# Neural-network predictions for known or invented materials (not calculations)

[ML-r2SCAN+rVV10] Ba2AsCl (space group R-3m): predicted lowest direct bandgap including spin-orbit interaction = 1.26 eV
[ML-HSE06] HgNa2F4 (space group I4/mmm, #139): predicted lowest direct bandgap including spin-orbit interaction = 4.55 eV
[ML-HSE06] Na3Al3W2O12 (space group Ia-3d): predicted lowest direct bandgap including spin-orbit interaction = 4.59 eV
[ML-r2SCAN+rVV10] CdTl2SiS4 (space group I-42m, #121): predicted lowest direct bandgap including spin-orbit interaction = 1.11 eV
[ML-HSE06] Ti2PdCd3O9 (space group P-3m1, #164): predicted lowest direct bandgap including spin-orbit interaction = 2.97 eV
[ML-HSE06] Bi2MoO6 (space group P321): predicted lowest direct bandgap including spin-orbit interaction = 2.80 eV
[ML-HSE06] SnBe3O4 (space group P1, #1): predicted lowest direct bandgap including spin-orbit interaction = 3.58 eV
[ML-HSE06] Cs3O3P (space group I4cm, #108): predicted lowest direct bandgap including spin-orbit interaction = 2.14 eV
[ML-HSE06] NbCuBa2S5 (space group Cmc2_1, #36): predicted lowest direct bandgap including spin-orbit interaction = 0.71 eV
[ML-HSE06] BiSb3Te6 (space group R3m): predicted lowest direct bandgap including spin-orbit interaction = 0.08 eV
[ML-HSE06] Cs2HgPb (space group Cmcm): predicted lowest direct bandgap including spin-orbit interaction = 0.68 eV
[ML-HSE06] Bi2TeSBr2 (space group P3m1, #156): predicted lowest direct bandgap including spin-orbit interaction = 0.74 eV
[ML-r2SCAN+rVV10] Au2InCs11I2Br10 (space group P2/m, #10): predicted lowest direct bandgap including spin-orbit interaction = 3.07 eV
[ML-HSE06] KLi4CsAs2 (space group P-6m2, #187): predicted lowest direct bandgap including spin-orbit interaction = 1.13 eV
[ML-r2SCAN] Sc2Ca2O5 (space group P-1, #2): predicted lowest direct bandgap including spin-orbit interaction = 4.26 eV
[ML-r2SCAN+rVV10] SnK2Se2S (space group C2/m, #12): predicted lowest direct bandgap including spin-orbit interaction = 2.26 eV
[ML-HSE06] AuK3Na2O4 (space group C2/m, #12): predicted lowest direct bandgap including spin-orbit interaction = 3.48 eV
[ML-r2SCAN] SmSrIO6 (space group P3, #143) (remark: 4f levels left out): predicted lowest direct bandgap including spin-orbit interaction = 3.32 eV
[ML-HSE06] Ac2ONF (space group I-4m2, #119): predicted lowest direct bandgap including spin-orbit interaction = 2.27 eV
[ML-HSE06] Bi4Ag3GaTl3MgTe16 (space group P312, #149): predicted lowest direct bandgap including spin-orbit interaction = 0.40 eV
[ML-GW (G0W0@r2SCAN)] In2ZnLi2S5 (space group Cm, #8): predicted lowest direct bandgap including spin-orbit interaction = 3.16 eV
[ML-HSE06] SnPO4F (space group R3, #146): predicted lowest direct bandgap including spin-orbit interaction = 5.40 eV
[ML-r2SCAN] Cd8Na8K3CsF28 (space group P-3m1, #164): predicted lowest direct bandgap including spin-orbit interaction = 4.46 eV
[ML-HSE06] HfLu2Na2S6 (space group Cmm2, #35): predicted lowest direct bandgap including spin-orbit interaction = 3.07 eV
[ML-HSE06] Y2SbO5F (space group P2_1/c, #14): predicted lowest direct bandgap including spin-orbit interaction = 5.64 eV
[ML-r2SCAN+rVV10] Sn4TeSe3 (space group Pm): predicted lowest direct bandgap including spin-orbit interaction = 0.72 eV
[ML-GW (G0W0@r2SCAN)] Zr2BaO5 (space group C2/m, #12): predicted lowest direct bandgap including spin-orbit interaction = 5.56 eV
[ML-r2SCAN] K3NaRu2O8 (space group C2/c): predicted lowest direct bandgap including spin-orbit interaction = 1.28 eV
[ML-HSE06] HNp3O8 (space group P2_1/c, #14): predicted lowest direct bandgap including spin-orbit interaction = 2.59 eV
[ML-HSE06] AgTeF5 (space group C2/c, #15): predicted lowest direct bandgap including spin-orbit interaction = 3.74 eV
[ML-HSE06] ScCaCsAt6 (space group P312, #149): predicted lowest direct bandgap including spin-orbit interaction = 2.28 eV
[ML-GW (G0W0@r2SCAN)] Cu2GeS3 (space group Cc, #9): predicted lowest direct bandgap including spin-orbit interaction = 0.68 eV